Estimated by a model fitted to DFT

bixbyite Y2O3, Cd replacing an Y atom next to substitutional N on the O sublattice; surrogate HSE06; pair binding energy at total charge -1: 0.48 eV
WSe2 (space group P63/mmc), Zr interstitial, q = +1, bulk 2H; surrogate r2SCAN; energy barrier for diffusion (excluding formation): 1.81 eV
monoclinic HfO2 (space group P21/c), one Ag atom in place of a host Hf atom next to one O atom in place of a host Hf atom; ML-predicted HSE06 (remark: shallow levels aren't counted); +1/0 level below the conduction band minimum: 4.7 eV
c-BN, W occupying one B site paired with the Cr_i defect at nearest-neighbour distance; estimated HSE06; pair binding energy at total charge +1: 2.02 eV
zinc-blende GaSb (space group F-43m), Ni_Ga-Ga_i complex; ML-HSE06; fixed-charge binding energy for Ni_Ga(-1) + Ga_i(+1) → Ni_Ga–Ga_i(0): 0.54 eV
β-Si3N4, nearest-neighbor pair of Sn in place of one Si atom and Si replacing a N atom; ML-HSE06 (remark: shallow levels aren't counted); energy of the +1/-1 transition above the valence band top: 2.62 eV
crystalline InGaZnO4, with Ga and Zn ordered in rows, vacancy on the O site beside Hf in place of one Ga atom; ML-estimated HSE06; neutral-state association energy: -0.3 eV
wurtzite AlN, Te replacing a N atom next to a Ni_i interstitial; ML-predicted HSE06 (remark: shallow levels aren't counted); 0/-1 charge-state transition energy above the VBM: 5.32 eV
GeO2 (space group P42/mnm), +4 state of C(i), rutile; surrogate HSE06; energy barrier for diffusion (excluding formation): 1.33 eV
alpha-Al2O3 (space group R-3c), interstitial Na beside Ge in place of one Al atom; estimated HSE06; binding energy at E_F = mid-gap: -0.36 eV
α-GaN, complex of O substituting for N and a Cl_i interstitial; ML-estimated HSE06; binding energy (positive if they attract) (O_N(+1) + Cl_i(+1) → O_N–Cl_i(+2)): -0.39 eV
monoclinic ZrO2, nearest-neighbor pair of substitutional Sb on the Zr sublattice and Ge at a Zr site; ML-estimated HSE06; binding energy, neutral complex from neutral partners: 0.26 eV
3C-SiC, single Cr interstitial with a single K interstitial as its nearest neighbour; estimated HSE06; pair binding energy (Cr_i(+2) + K_i(+1) → Cr_i–K_i(+3)): -0.57 eV
sinoite (Si2N2O), Mg on Si's site next to O on N's site; surrogate HSE06 (remark: shallow levels aren't counted); 0/-1 level below the conduction band minimum: 5.48 eV
β-Ga2O3, N on O's site next to interstitial Co; ML-HSE06 (remark: shallow levels aren't counted); ε(+1/0) measured down from the conduction band edge: 1 eV
diamond, Se-on-C substitution with the N_i defect as its nearest neighbour; estimated HSE06 (remark: shallow levels aren't counted); location of ε(0/-1) above the valence band edge: 4.58 eV
rutile SnO2, complex of a carbon atom occupying an oxygen site and a Si_Sn substitution; ML-HSE06 (remark: shallow levels aren't counted); ε(+6/+4) above the valence band maximum: 1.07 eV
bixbyite In2O3, Mo_In-P_O pair; ML-HSE06 (remark: shallow levels aren't counted); +7/+5 level relative to the VBM: 0.72 eV
HfZrO4 (space group Pc), O interstitial beside Lu in place of one Hf atom, an ordered alloy; estimated HSE06 (remark: shallow levels aren't counted); transition level for +2/+1 relative to the VBM: 0.57 eV
Sc2O3 (space group Ia-3), interstitial W diffusion, bixbyite, charge +2; estimated HSE06; long-range migration barrier: 2.4 eV
bulk 2H-MoS2, V_Mo-Li_i complex; surrogate HSE06 (remark: shallow levels aren't counted); transition level below conduction band (0/-1): 1.14 eV
zinc-blende ZnSe, nearest-neighbor pair of a Ta atom occupying a Zn site and Ta replacing a Zn atom; ML-HSE06; energy released by the reaction Ta_Zn(0) + Ta_Zn(0) → Ta_Zn–Ta_Zn(0): 0.77 eV
α-quartz SiO2, Fe_i defect as a nearest neighbour of an interstitial Cu atom; estimated HSE06 (remark: shallow levels aren't counted); transition level above valence band (+4/+3): 0.32 eV
rhombohedral LaAlO3, Ta on La's site next to a vacancy of La; ML-predicted HSE06; neutral-state association energy: 8.33 eV